Within ML-r2SCAN+rVV10, C₁₀H₁₁Cl₄CuN₃ [P1̄] (remark: without LO-TO splitting) is found to have a top optical phonon of 3473 cm⁻¹.
Within ML-r2SCAN+rVV10, silver tetrathioarsenate (Ag₃AsS₄) [I4̄2m] (remark: without LO-TO splitting) is found to have a top optical phonon of 369 cm⁻¹.
RaCaCrF₇ [P2₁/c] was studied in ML-r2SCAN+U (remark: without LO-TO splitting), where its top optical phonon equals 595 cm⁻¹.
MgHg2Se3 [Cc] was studied in ML-r2SCAN+rVV10 (remark: without LO-TO splitting), where its top optical phonon equals 291 cm⁻¹.
thallium(I) triiodide (TlI₃) [Pnma] was studied in ML-r2SCAN+rVV10 (remark: without LO-TO splitting), where its top optical phonon equals 148 cm⁻¹.
AgPF6 [R-3] was studied in ML-r2SCAN (remark: without LO-TO splitting), where its top optical phonon equals 817 cm⁻¹.
NiAu₇Zn₄ [P1̄] was studied in ML-r2SCAN (remark: without LO-TO splitting), where its top optical phonon equals 212 cm⁻¹.
Within ML-r2SCAN+rVV10, Ba₂SiTe₂S₂ [P2₁/m] (remark: without LO-TO splitting) is found to have a top optical phonon of 503 cm⁻¹.
Y₅SeN₃O₂ [Cm] was studied in ML-r2SCAN (remark: without LO-TO splitting), where its top optical phonon equals 611 cm⁻¹.
Within ML-r2SCAN, IrW₂C₃ [P3̄m1] (remark: without LO-TO splitting) is found to have a top optical phonon of 707 cm⁻¹.
Within ML-r2SCAN, Fe3Ga4Si [P-1] (remark: without LO-TO splitting) is found to have a top optical phonon of 365 cm⁻¹.
K₂MoO₃S [C2/m] was studied in ML-r2SCAN (remark: without LO-TO splitting), where its top optical phonon equals 915 cm⁻¹.
gallium orthoarsenate (GaAsO₄) [P422] was studied in ML-HSE06 (remark: without LO-TO splitting), where its top optical phonon equals 976 cm⁻¹.
CrMoTe₂S₂ [P6̄m2] was studied in ML-r2SCAN+rVV10 (remark: without LO-TO splitting), where its top optical phonon equals 400 cm⁻¹.
Na₂ZnH₂O [Cmc2₁] was studied in ML-r2SCANh (remark: without LO-TO splitting), where its top optical phonon equals 1668 cm⁻¹.
Within ML-r2SCAN+U, Y₅Mo₂O₁₂ [Pmn2₁] (remark: without LO-TO splitting) is found to have a top optical phonon of 782 cm⁻¹.